A (001) slab of Ba8 Ca2 F44 Rh7 Sb1 (Pnma) was studied in ML-r2SCAN, where its γ$_{surf}$ equals 0.47 J/m².